Machine-learning estimates, not calculations

ML-r²SCAN+rVV10 predicts that the TiGa₃ (101) [I4/mmm]/Cu₃Ge (100) [Pmmn] interface has a work of separation of 2.6 J/m².
ML-r²SCAN+rVV10 predicts that the TaN (100) [Fm-3m]/La₂GeI₂ (0001) [R-3m] interface (remark: this method failed a lab check: work of separation) has a work of separation of 0.5 J/m².